Estimates, from a fitted model

Columns: ML-estimated relative permittivity; ML-estimated highest zone-center phonon frequency [cm⁻¹]; ML-estimated fundamental gap [eV]; ML-estimated thermal conductivity k [W/m·K]
CaFe3Se9H7 | 10 1550 1.5 1.37
BiTa₀.₁₃Sb₀.₈₇O₄ | 27 813 3.1 2.36
Nd4Pt3O12 | 16 650 1.8 3.93
Eu₃ScCl₂O₅ | 13 609 2.7 3.25
CsTeClO5 | 8 906 4.1 1.17
Ni₃Na₂V₃HO₁₂ | 8 1282 2.3 3.02
Na₀.₄₄Ag₁.₅₆MoO₄ | 9 870 3.2 0.87
Eu2GaFeB8O17 | 8 1381 3.1 4.97
Sr2YP0.3Nb0.7Ce0.016O6.032 | 23 885 4.0 2.06
K₄GaSbO₆ | 9 707 3.8 1.60
Ba₂HoNbLa₀.₀₀₁₄Ce₀.₀₁₆₆O₆.₀₃₆ | 40 805 3.8 2.92
MgS₈V₂Zr | 17 453 1.1 2.03
Ba₂Dy₀.₈₅Tb₀.₁₅TaNd₀.₀₁₈O₆.₀₄ | 35 824 4.4 2.50
ReOsS4 | 16 453 1.1 18.0
Ba₁.₉₂Ce₀.₀₃₆₈Nd₀.₀₄Ho₀.₀₀₃₂MgGe₂O₇ (space group P4̄2₁m, no. 113) | 9 866 5.2 2.07
Nd6Ti2S7O6 | 29 566 1.3 1.56